{"compound": "bcc wolfram", "system": "Cu as a dilute alloying solute", "method": "ML-r²SCAN", "solution energy E_sol (elemental solute reference) [eV]": 1.63}
{"compound": "fcc aluminium", "system": "Si as a dilute alloying solute", "method": "ML-r²SCAN", "solution energy E_sol (elemental solute reference) [eV]": 0.66}
{"compound": "fcc gold", "system": "As as a dilute alloying solute", "method": "ML-r²SCAN", "solution energy E_sol (elemental solute reference) [eV]": 0.94}
{"compound": "Pd", "space_group": "Fm-3m", "system": "dilute Cr solute", "method": "ML-r²SCAN", "solution energy E_sol (elemental solute reference) [eV]": -0.69}
{"compound": "fcc elemental rhodium", "system": "Hf as a dilute alloying solute", "method": "ML-r²SCAN", "solution energy E_sol (elemental solute reference) [eV]": -2.62}
{"compound": "Mn (elemental manganese)", "space_group": "P4132, cubic", "system": "Ge as a dilute alloying solute", "method": "ML-r²SCAN", "solution energy E_sol (elemental solute reference) [eV]": -0.59}
{"compound": "Fe (elemental iron)", "space_group": "Fm-3m, cubic", "system": "Ba as a dilute alloying solute", "method": "ML-r²SCAN", "solution energy E_sol (elemental solute reference) [eV]": 6.01}
{"compound": "Cu", "space_group": "Fm-3m", "system": "dilute Ba solute", "method": "ML-r²SCAN", "solution energy E_sol (elemental solute reference) [eV]": 4.31}
{"compound": "Ti (titanium)", "space_group": "I-43m, cubic", "system": "Sn as a dilute alloying solute", "method": "ML-r²SCAN", "solution energy E_sol (elemental solute reference) [eV]": -1.20}
{"compound": "Si", "space_group": "I41/amd", "system": "dilute Ge solute", "method": "ML-r²SCAN", "solution energy E_sol (elemental solute reference) [eV]": 0.25}